Estimates, from a fitted model

Each compound, then its ML-estimated Debye temperature Θ_D [K]
SrV<sub>1.9</sub>Cu<sub>0.1</sub>Si<sub>4</sub>: 500
BaCr<sub>2</sub>N<sub>2</sub>: 410
Na<sub>5</sub>Ba<sub>2</sub>B<sub>2</sub>N<sub>5</sub>: 310
HfNbAs: 330
BaCuS<sub>2</sub>: 270
WSi: 490
Cr<sub>0.59</sub>Mo<sub>0.41</sub>Al<sub>2</sub>: 490
tetragonal CaCu<sub>2</sub>N<sub>2</sub> (No. 139): 410
SrMn2Zn2P2O2 (I4/mmm): 310
Na<sub>2</sub>Ti<sub>2</sub>Co<sub>2</sub>O: 330
VSb0.2Fe1.1N0.8: 480
Fe0.7P0.3: 480
Na0.7Cs0.3O1.87: 240
MnAlAg: 310
RuPd<sub>2</sub>Te<sub>2</sub>: 210
LaNiPb<sub>2</sub>: 190